Task: estimate the ML-r²SCAN+rVV10 result for the NaPtAg<sub>2</sub>(012) surface [Pnma].
Answer: E<sub>surf</sub> 1.01 J/m²